Estimates from a network trained on simulations for materials that may not exist (not simulated directly).

We ran ML-r2SCAN meta-GGA on BeGa₂S₄ (space group I-42m, tetragonal) and found that its r2SCAN-calculated ε_inf is 5.45.
We ran an ML model of the study of adsorption in HSE06 (starting from r²SCAN's structures) on the (0001) surface of NaZr2TaC2Se2 (space group R-3m) and found that its HSE06-calculated nitrogen adsorption energy ΔE_N is 1.99 eV.
We ran ML-r2SCAN meta-GGA on TaW₃Mo₈ (space group Cmmm, orthorhombic) and found that its shear modulus G is 134 GPa.
When K₃SmSb₂ (space group Pccm, orthorhombic) is calculated with ML-r²SCAN+rVV10, the E_f is -0.79 eV atom⁻¹.
When a NbC/AlSb(001) Schottky contact is calculated with ML-r2SCAN meta-GGA, the interface energy per unit area is 1.22 J m-2.
We ran ML-r²SCAN+rVV10 on bilayer ZrTe5 (remark: this method failed a lab check) and found that its work of separation is 0.270 J m-2.
We ran ML-r²SCAN with hybrid band edges on the amorphous Al₀.₈Ti₀.₂O₀.₉₇N₀.₄₂/GaN interface (remark: a learned potential made the glass; this method failed a lab check) and found that its electron barrier height is 1.33 eV.
We ran ML-r2SCAN meta-GGA on HfNb2Re (space group Immm) and found that its shear modulus G is 78 GPa.
When BaZn₂GaAl (space group I4mm, tetragonal) is calculated with ML-r2SCAN meta-GGA, the predicted band-gap energy is 0.00 eV.
When the (11-20) surface of Zr2Bi (space group P63/mmc) is calculated with ML-RPBE, the work function φ is 3.74 eV.
We ran ML-r2SCAN meta-GGA on TiOSe (space group P213) (remark: without LO-TO splitting) and found that its highest optical phonon frequency at Γ is 532 cm^-1.
When a Sr₂Nb₅O₉(101) slab (space group P4/mmm, tetragonal) is calculated with ML-DFT (PBEsol), the surface formation energy is 1.53 J m-2.
We ran ML-r²SCAN+rVV10 on a neutral Si vacancy in Rb₂BeSiSe₄ (space group Fddd, orthorhombic) (Si-rich) and found that its E_form is 3.71 eV.
When the interface of GaAs with In₀.₉₃₇₅Al₀.₀₆₂₅As on InP(001) is calculated with ML-HSE06 + spin-orbit coupling (remark: this method failed a lab check), the ΔEc (second layer relative to the first layer) is -0.30 eV.
We ran ML-r²SCAN with HSE06 band edges on a C vacancy in Si₂GeC₃ (space group Pban, orthorhombic) (remark: further charges may be stable) and found that its (0/+1) CTL above the VBM is 1.57 eV.
When Ce₂Rh₄AlSb₃ (space group Cm, monoclinic) is calculated with ML-r2SCAN meta-GGA, the shear modulus G is 37.3 GPa.
When Ge₄H₂₁C₆S (space group P-1, triclinic) is calculated with ML-r²SCAN+rVV10 (remark: without LO-TO splitting), the highest optical phonon frequency at Γ is 3341 cm^-1.
We ran ML-r²SCAN+rVV10 on a-TaTiOx (Ta:Ti = 76:24) (remark: a learned potential made the glass) and found that its density ρ is 6.86 g/cm^3.
We ran ML-r²SCAN on a learned potential's paths on O vacancy migration in Ir₂SiO₆ (space group P4₂22, tetragonal) (path: the easiest) and found that its migration barrier Em is 2.26 eV.
We ran an ML model of a learned potential on amorphous Si79La21 oxynitride with 11% N and found that its density ρ is 3.26 g/cm^3.
We ran ML-r2SCAN meta-GGA on a-Ti₀.₄₅La₀.₃Si₀.₂Al₀.₀₅Ox (remark: a learned potential made the glass) and found that its formation energy is -3.24 eV atom⁻¹.
When I-42d CuGaS₂(110) covered by P4₁2₁2 MgAs₄(100) is calculated with ML-r²SCAN+rVV10 with HSE06 band edges, the ΔEv (film relative to the substrate) is 0.61 eV.
We ran ML-r2SCAN meta-GGA on a Zr₂NbSi₂(210) slab (space group P4/mbm, tetragonal) and found that its surface formation energy is 2.37 J m-2.
When amorphous Ta–W alloy (86 at.% Ta and 14 at.% W, 2.308 g/cm3) is calculated with ML-r²SCAN+rVV10 (remark: a learned potential made the glass), the Young's modulus (Y) is 157 GPa.